crystal	space group	theory	Drude plasma frequency [eV]
Cr3Rh2Ag3	Immm	ML-r2SCAN meta-GGA	3.01